Estimates only: a machine-learned model predicted what each named method would give, and no value below is a calculation or measurement. Some random noise has been added.

According to surrogate r²SCAN+rVV10, the relaxed separation energy per unit area for NiAl(110) in contact with NiSi2(110) across an interface containing an amount of Cl equivalent to 0.39 ML (remark: this method has passed no lab check, and failed one on pairs that react) equals 0.5 J m-2.
What does surrogate HSE give for the binding energy (positive if they attract) (between neutral defects) of Sc replacing In adjacent to Mn at an interstitial site in cubic In2O3? 0.41 eV.
For the association energy (positive means attraction) for neutral defects for vanadium at the Zn position paired with W in an interstitial position in zinc-blende ZnS (F4̄3m, no. 216), the surrogate HSE value is 2.7 eV.
Property: Eb (neutral pair from neutral constituents, isolated defects minus complex); system: a F–Pd defect pair (F_As–Pd_i) in CuAu-type InGaAs2 (compositionally ordered alloy); surrogate HSE value: about 1.9 eV.
With the surrogate r²SCAN+rVV10 functional, the relaxed separation energy per unit area for a film of TiN(001) on Ni2B(101) with Cl at 11.3 atoms per nm² at the interface (remark: this method has passed no lab check, and failed one on pairs that react) works out to 1.6 J m-2.
Question: For the P_Ge substitutional defect at the interface of PtSi (MnP type) on Ge(111) (remark: an idealized interface), what is the bulk-to-interface segregation energy in surrogate r²SCAN? Answer: -1.1 eV.
In surrogate HSE, the pairing energy for neutral pair from neutral constituents (positive if bound) associated with Au on a lattice site paired with interstitial B (Au_Si–B_i) in Si-I is about 1.8 eV.
Checked the surrogate r²SCAN relaxed work of separation (impurity left on the energetically preferred surface) for the In(101)-on-B-ended TaB2(0001) interface carrying Mn at an areal density of 9.4 nm^-2 (remark: not checked against measurements) and got 2.5 J m-2.
The work of separation after relaxation for NiAl(110)/MgF2(100) with 5.0 atoms of S per square nanometre between film and substrate (remark: this method failed a lab check: a work of adhesion's change between two substrates), according to surrogate r²SCAN+rVV10, is 0.32 J m-2.
At the surrogate r²SCAN+rVV10 level, the relaxed film-substrate work of separation for an interface holding N at 9.5 atoms per nm² between Sn(100) and MoSi-ended Mo3Si(001) (remark: this method has passed no lab check, and failed one on pairs that react) is 1.2 J m-2.
Surrogate r²SCAN | the Ni_i defect at the junction of BaGe and Si(111) (remark: an idealized interface) | interfacial segregation energy | -0.5 eV
